Estimates for ideal, clean interfaces

Pm-3m NiAl (110) on top of P-4m2 Si₃Ge (112) [diamond structure (110)] / surrogate r²SCAN+rVV10 (remark: this method failed a lab check: work of separation) / ideal work of separation: 2.47 J/m2
P4₂/mnm SnO₂ (100) on top of P4₂/mnm MnF₂ (110) / surrogate r²SCAN+rVV10 / ideal work of separation: 1.18 J/m2
P-6m2 TaN(11-20) on Pbcn V2C(110) / surrogate r²SCAN+rVV10 / ideal work of separation: 5.03 J/m2
Fm-3m CaF₂ (111) on top of P-3m1 Ba₅Nb₄O₁₅ (0001) / surrogate r²SCAN+rVV10 / ideal work of separation: 0.43 J/m2